We used a machine-learned model to estimate what the named method would give for every value below; these are not calculations or measurements. Some random noise has been added.

The ML-HSE06 number for the E_bind for neutral pair from neutral constituents (energy cost of separating the pair) of the Ni–H complex (Ni_Si–H_O) in hafnon (hafnium silicate) is 2.5 eV.
In the ML-HSE06 description of an interstitial Cu atom next to an interstitial Pd atom (Cu$_{\mathrm{i}}$–Pd$_{\mathrm{i}}$) in α-quartz GeO$_2$, the pairing energy (energy released on pairing) for neutral defects is 1.1 eV.
Our ML-HSE06 estimate of the binding energy of the complex for neutral defects (energy cost of separating the pair) for Bi on Te's site next to Li on Cd's site in zinc-blende CdTe (F-43m) is 0.3 eV.
In ML-HSE06, the E_b for neutral pair from neutral constituents (isolated defects minus complex) associated with a complex of a Pd dopant on a Ce site and a Pd dopant on a Ce site in fluorite cerium(IV) oxide is about -0.2 eV.
For the neutral-state binding energy for the nearest-neighbour configuration of one vanadium atom adsorbed on the sheet and substitutional Sb on the Te site in MoTe2 monolayer, the ML-HSE06 value is 1.3 eV.
The complex binding energy for neutral pair from neutral constituents (energy released on pairing) for a defect pair of a vanadium dopant on a Si site and a C dopant on a Si site in beta-trisilicon tetranitride, according to ML-HSE06, is 1.70 eV.
The table lists the ML-HSE06 binding energy of the complex (> 0 is attractive) for neutral pair from neutral constituents for an As-on-O substitution complexed with a P-on-O substitution in hexagonal lanthanum(III) oxide as 0.23 eV.
Modelling a defect pair of a substitutional Cl impurity and a substitutional Br impurity in C (Fd3̄m, no. 227) with ML-HSE06, one finds that the Eb (positive means attraction) for neutral defects is 2.87 eV.
Here the pair binding strength (energy by which the neutral pair lies below its separate neutral constituents) for an adsorbed Cl atom in the first coordination shell of the Na adatom in WSe2 monolayer is given by ML-HSE06 as 2.9 eV.
Method: ML-HSE06; property: association energy (neutral defects, energy released on pairing); structure: a defect pair of P on the Te site and Br on the Te site in zincblende CdTe (#216); value: 1.1 eV.
If ML-HSE06 is used for Si on O's site next to interstitial Pt in monoclinic ZrO2 (P21/c), the resulting binding energy (neutral pair from neutral constituents, > 0 is attractive) is about 4.1 eV.
